Surrogate-model predictions for real and hypothetical materials (not simulated directly)

Q: What does ML-r²SCAN give for MgLa/cadmium selenide (0001)?
A: The interfacial energy is -2.63 J/m².

Task: estimate the ML-r²SCAN result for titanium monosilicide/InGaAs<sub>2</sub>(001).
Answer: interfacial energy 0.73 J/m²

Task: estimate the ML-r²SCAN result for Ti<sub>5</sub>Ge<sub>3</sub>/Ga<sub>2</sub>AsP(110).
Answer: interfacial energy 0.44 J/m²

Q: What does ML-r²SCAN give for TiGe2 on GaAs(110)?
A: The interfacial energy is 0.98 J/m².

Q: What does ML-r²SCAN give for ZrGe on AlGaN2(0001)?
A: The interfacial energy is 1.04 J/m².

Task: estimate the ML-r²SCAN result for Pd<sub>3</sub>Pb/c-BN(001).
Answer: interfacial energy 4.88 J/m²

Q: What does ML-r²SCAN give for ZrNi<sub>2</sub>Ga/zinc oxide (10-10)?
A: The interfacial energy is -1.21 J/m².

Q: What does ML-r²SCAN give for Nb<sub>3</sub>Pb/c-BN(110)?
A: The interfacial energy is 3.29 J/m².

Task: estimate the ML-r²SCAN result for zirconium nitride/germanium(111).
Answer: interfacial energy 1.51 J/m²

Q: What does ML-r²SCAN give for ZrZn2 on AlGaN2(10-10)?
A: The interfacial energy is -0.02 J/m².

Q: What does ML-r²SCAN give for Ti<sub>3</sub>Rh<sub>5</sub>/silicon(111), with As segregation?
A: The interfacial energy is -0.06 J/m².

Task: estimate the ML-r²SCAN result for Pd2Si on InAlAs2(001).
Answer: interfacial energy 0.92 J/m²

Q: What does ML-r²SCAN give for Y5Ge3 on InP(110)?
A: The interfacial energy is -1.12 J/m².

Task: estimate the ML-r²SCAN result for calcium disilicide/SiGe(001).
Answer: interfacial energy 0.39 J/m²

Q: What does ML-r²SCAN give for Rh<sub>2</sub>Si/AlGaAs<sub>2</sub>(001)?
A: The interfacial energy is 1.01 J/m².

Q: What does ML-r²SCAN give for ZrCu<sub>5</sub>/aluminum nitride (0001)?
A: The interfacial energy is 1.68 J/m².

Task: estimate the ML-r²SCAN result for Mg<sub>3</sub>La/beryllium telluride (110).
Answer: interfacial energy -0.95 J/m²

Task: estimate the ML-r²SCAN result for TaCr<sub>2</sub>/Cd<sub>2</sub>SeTe(001).
Answer: interfacial energy 0.97 J/m²

Task: estimate the ML-r²SCAN result for ditungsten boride/cadmium sulfide (000-1).
Answer: interfacial energy 1.62 J/m²

Task: estimate the ML-r²SCAN result for hafnium digermanide/silicon(001).
Answer: interfacial energy 0.70 J/m²

Q: What does ML-r²SCAN give for rhenium monosilicide/6H-SiC(000-1)?
A: The interfacial energy is 1.95 J/m².

Task: estimate the ML-r²SCAN result for BeCu/diamond(111).
Answer: interfacial energy 3.09 J/m²

Q: What does ML-r²SCAN give for scandium dodecaboride/aluminum nitride (0001)?
A: The interfacial energy is 1.65 J/m².

Task: estimate the ML-r²SCAN result for Y3Ge5 on 3C-SiC(001).
Answer: interfacial energy 1.68 J/m²

Q: What does ML-r²SCAN give for lanthanum/zinc oxide (0001)?
A: The interfacial energy is -7.06 J/m².

Task: estimate the ML-r²SCAN result for YGa<sub>6</sub>/zinc oxide (000-1).
Answer: interfacial energy -1.23 J/m²

Q: What does ML-r²SCAN give for LaNi<sub>3</sub>/beryllium telluride (001)?
A: The interfacial energy is -0.82 J/m².

Q: What does ML-r²SCAN give for HfGa<sub>2</sub>/4H-SiC(0001)?
A: The interfacial energy is 1.82 J/m².

Task: estimate the ML-r²SCAN result for vanadium aluminum carbide/silicon(111), with Se segregation.
Answer: interfacial energy 0.43 J/m²

Q: What does ML-r²SCAN give for Ta3Sn on β-Ga2O3(-201)?
A: The interfacial energy is -1.03 J/m².

Q: What does ML-r²SCAN give for ZrNi3 on 3C-SiC(001)?
A: The interfacial energy is 1.44 J/m².

Q: What does ML-r²SCAN give for Rh3Se8 on GaN(10-10)?
A: The interfacial energy is 1.67 J/m².